Neither calculated nor measured, every value below is a machine-learned model's estimate of what the named method would find. Some random noise has been added.

[estimated r2SCAN] The interfacial segregation energy (energy at the preferred interface site, taking the semiconductor interior as zero) for one Li atom in an interstitial position at the buried interface of In-covered Ge(110) (remark: an idealized interface) is -0.5 eV.
The estimated r2SCAN functional places the interfacial segregation energy (energy at the preferred interface site, taking the semiconductor interior as zero) for amorphous Ga0.9Al0.1O1.5 on Si(001) with a single vanadium interstitial at the interface (remark: an idealized interface; a learned potential made the glass) at 0.0 eV.
Density functional theory with estimated r2SCAN puts the segregation energy per dopant atom for interstitial F in the interfacial region of GdSi/SiGe(001) (remark: an idealized interface) at -3.07 eV.
Within estimated r2SCAN, the minimum segregation energy (interface minus semiconductor interior, at the most favourable site) for interstitial H at the boundary between Si(001) and a film of ScZn (remark: an idealized interface) comes to about -1.4 eV.
Here the segregation energy (dopant energy at the best interface site minus that inside the semiconductor) for one Sn atom in place of a host Ge atom at the interface of Ge(001) with an overlayer of amorphous Al2Si2O7 (remark: an idealized interface; a learned potential made the glass) is given by estimated r2SCAN as -0.24 eV.
Density functional theory with estimated r2SCAN puts the segregation energy per atom (most stable interface position minus a position inside the semiconductor) for one Hf atom in an interstitial position at the boundary between Si(001) and a film of amorphous Al0.6Ti0.4O1.7 (remark: an idealized interface; a learned potential made the glass) at -2.8 eV.
